* tetragonal Ag2BeSnSe4 (space group I-4), neutral selenium vacancy (V_{Se}), Se-rich: ML-HSE06+D3 defect formation energy 1.74 eV
* LaErPt4 (space group F-43m): ML-r²SCAN bulk modulus 169 GPa
* YFe5Si3 (space group P63/m), neutral Si vacancy, Si-rich: ML-r²SCAN defect formation energy 2.76 eV
* trigonal CaPbTeO6 (space group P312): ML-r²SCAN bulk modulus 97 GPa
* Si0.82Hf0.18O2 glass: ML-r²SCAN with HSE06's shift (remark: a learned potential made the glass; this method failed a lab check) predicted Tauc gap 6.47 eV
* orthorhombic MnFeF5 (space group Cmme): ML-r²SCAN+U+rVV10 predicted band gap 1.74 eV
* Ge0.11Si0.26Se0.63 glass: ML-r²SCAN+rVV10 (remark: a learned potential made the glass) formation energy -0.33 eV/atom
* tetragonal AgAlS2(110) deposited on face-centered cubic Au(100), lattice match 4: ML-r²SCAN+rVV10 (remark: this method failed a lab check) work of separation 1.16 J/m²
* amorphous Ta52Y31Si17 oxide: ML-r²SCAN (remark: a learned potential made the glass) formation energy -3.19 eV/atom
* Ta4Mo2Ru3Se12 (space group P1): ML-HSE electronic permittivity 13.1
* tetragonal HfTa2Ga2 (space group P4/mbm): ML-r²SCAN plasma frequency 4.27 eV
* cubic Na6NpSn3Cl21 (space group Fm-3m), at 300 K: ML-r²SCAN+rVV10 isotopically pure lattice thermal conductivity 0.63 W/(m K)